## Sc2Se2S (01-18) surface (space group No. 166)
ML-r2SCAN+rVV10 results
ionization energy: 5.7 eV

## Au2Be13Po14 (0 2 1) surface (space group No. 17)
ML-r2SCAN+rVV10 results
ionization energy: 4.7 eV

## Gd4Mo2Pb3Se3O19 (0 1 0) surface (space group No. 9)
ML-DFT (r2SCAN) results
ionization energy: 5.6 eV

## BaLaSbO5 (0 1 1) surface (space group No. 14)
ML-DFT (r2SCAN) results
ionization energy: 4.8 eV

## TiO2 (space group I41/amd), (110) surface
ML-DFT (r2SCAN) results
ionization energy: 7.5 eV

## K2Zn3SiAs4 (1 3 1) surface (space group No. 21)
ML-DFT (r2SCAN) results
ionization energy: 3.9 eV

## scandium orthoarsenate (ScAsO4) (space group No. 62), (0 1 0) face
ML-r2SCAN+U results
ionization energy: 8.3 eV

## ZnAlGaSe4 (space group P4bm), (001) surface
ML-r2SCAN+rVV10 results
ionization energy: 5.9 eV